{"formula": "Ti2AlN–AlN (000-1) interface", "xc": "ML-r2SCAN", "γ_int [J m-2]": -0.33}
{"formula": "MoAl5–β-Ga2O3 (100) interface", "xc": "ML-r2SCAN", "γ_int [J m-2]": -3.10}
{"formula": "Ni2In–AlGaAs2 (001) interface", "xc": "ML-r2SCAN", "γ_int [J m-2]": 0.42}
{"formula": "MoNi4 on AlGaSb2(001)", "xc": "ML-r2SCAN", "γ_int [J m-2]": 0.43}
{"formula": "Ni2In3–GaAs (001) interface", "xc": "ML-r2SCAN", "γ_int [J m-2]": 0.91}
{"formula": "PtGe2–diamond (111) interface", "xc": "ML-r2SCAN", "γ_int [J m-2]": 3.51}
{"formula": "ScRh3 on AlSb(001)", "xc": "ML-r2SCAN", "γ_int [J m-2]": -0.30}
{"formula": "YS–AlN (0001) interface", "xc": "ML-r2SCAN", "γ_int [J m-2]": 1.26}